Learned estimates of DFT results (not first-principles results).

formula & space group & theory & imaginary part of the interband dielectric function at 1.25 eV \\
\hline
Pd7SnSi2 & I4/mmm & ML-r²SCAN & 24.4 \\